ML-r2SCAN+rVV10 predicts that a Sb(0001) coating on β-YF3-type YF3(010) has an interfacial spacing d of 2.98 Å.